Summary
Al0.05Ga0.95As
ML-estimated forbidden gap: 1.3 eV
The ML-estimated band gap energy of KOSSb equals 2.28 eV.